Surrogate-model predictions

a hexagonal NbB2(10-11)/oP10-CrB4(100) stack was studied in ML-r2SCAN+rVV10, where its interfacial work of separation equals 3.95 J/m2.